Machine-learning estimates, not calculations

crystal & theory & remark & result \\
\hline
Cu3Au(111) on top of ZrSiO4(101) & estimated r2SCAN+rVV10 & this method failed a lab check: a work of adhesion's change between two substrates & interface separation energy 1 J/m2 \\
hexagonal NiAs(10-10) on cubic ZrRu(111) & estimated r2SCAN+rVV10 & - & work of separation per unit area 3.5 J/m2 \\
hexagonal Sr3GaN3(0001) on rhombohedral BiI3(0001) & estimated r2SCAN+rVV10 & - & work of separation per unit area 0.5 J/m2 \\
I4/mcm CuAl2(101) on P63/mmc Pt2Si3(10-10) & estimated r2SCAN+rVV10 & - & work of separation per unit area 2.3 J/m2 \\
F-43m GaN(110) on Fm-3m CaF2(111) & estimated r2SCAN+rVV10 & - & work of separation per unit area 1 J/m2 \\
Ta(110) on top of B2O3(01−11) & estimated r2SCAN+rVV10 & this method failed a lab check: a work of adhesion's change between two substrates & interface separation energy 1 J/m2 \\
I4/mcm Nb5Si3(101) on Pm-3m ThRh3(111) & estimated r2SCAN+rVV10 & - & work of separation per unit area 4.2 J/m2 \\
monoclinic HgCdO2(11-1) on cubic BAs(100) & estimated r2SCAN+rVV10 & - & work of separation per unit area 2.4 J/m2 \\
Na(110) on top of HfC(110) & estimated r2SCAN+rVV10 & this method has passed no lab check, and failed one on pairs that react & interface separation energy 1.6 J/m2 \\
cubic Nb3Sn(100) on scheelite CaWO4(001) & estimated r2SCAN+rVV10 & this method failed a lab check: work of separation & work of separation per unit area 1.7 J/m2 \\
hexagonal TaSi2(10-10) on scheelite-type CaZnF4(101) & estimated r2SCAN+rVV10 & this method failed a lab check: work of separation & work of separation per unit area 1.7 J/m2 \\
tetragonal Ti4O5(101) on CaFe2O4-type SrY2O4(100) & estimated r2SCAN+rVV10 & this method failed a lab check: work of separation & work of separation per unit area 1.7 J/m2 \\
cubic YB6(111) on tetragonal MoSi2(110) & estimated r2SCAN+rVV10 & - & work of separation per unit area 2.4 J/m2 \\
Sb(0001) on top of IrO2(100) & estimated r2SCAN+rVV10 & this method has passed no lab check, and failed one on pairs that react & interface separation energy 1.3 J/m2 \\
orthorhombic Ag3Sn(001) on tetragonal Ti2N(110) & estimated r2SCAN+rVV10 & - & work of separation per unit area 3.2 J/m2 \\
hexagonal Pd2Ge(11-21) on L10 NbIr(101) & estimated r2SCAN+rVV10 & - & work of separation per unit area 3.6 J/m2 \\
hcp Os(10-11) on hexagonal LaCu2(0001) & estimated r2SCAN+rVV10 & - & work of separation per unit area 4.2 J/m2 \\
tetragonal Ti2N(210) on tetragonal Nb3B2(100) & estimated r2SCAN+rVV10 & - & work of separation per unit area 4.3 J/m2 \\
tetragonal MoSi2(101) on α2-Ti3Al(10-10) & estimated r2SCAN+rVV10 & - & work of separation per unit area 4.1 J/m2 \\
rhombohedral Ba2BiSbO6(10-14) on tetragonal Bi2O2Se(103) & estimated r2SCAN+rVV10 & - & work of separation per unit area 0.8 J/m2 \\
D03 LaMg3(110) on cementite-type Cr3C(010) & estimated r2SCAN+rVV10 & - & work of separation per unit area 3.1 J/m2 \\
cubic YZn(110) on hexagonal CaIn2P2(0001) & estimated r2SCAN+rVV10 & this method failed a lab check: work of separation & work of separation per unit area 2.4 J/m2 \\
Ni(001) on top of NbB(010) & estimated r2SCAN+rVV10 & this method has passed no lab check, and failed one on pairs that react & interface separation energy 4.7 J/m2 \\
La(001) on top of ScB2(10−11) & estimated r2SCAN+rVV10 & this method has passed no lab check, and failed one on pairs that react & interface separation energy 2.2 J/m2 \\
hexagonal WB2(0001) on hexagonal Mg(10-10) & estimated r2SCAN+rVV10 & - & work of separation per unit area 3.4 J/m2 \\
Pnma Co2Si(101) on P21/m Ir4Si5(001) & estimated r2SCAN+rVV10 & - & work of separation per unit area 4.6 J/m2 \\
monoclinic HgCdO2(100) on cubic Cs2GeF6(111) & estimated r2SCAN+rVV10 & - & work of separation per unit area 0.3 J/m2 \\
cubic ZrB12(100) on β-W(100) & estimated r2SCAN+rVV10 & - & work of separation per unit area 7.3 J/m2 \\
orthorhombic SrNbO3(100) on cubic Ir(100) & estimated r2SCAN+rVV10 & - & work of separation per unit area 3.8 J/m2 \\
cubic TbHg(110) on cubic SrTl(100) & estimated r2SCAN+rVV10 & - & work of separation per unit area 1.5 J/m2 \\
Cmcm ZrGe2(010) on C2/m Ni3Sn4(001) & estimated r2SCAN+rVV10 & - & work of separation per unit area 2.3 J/m2 \\
cubic ScS(100) on hexagonal MgB2(0001) & estimated r2SCAN+rVV10 & - & work of separation per unit area 3.1 J/m2 \\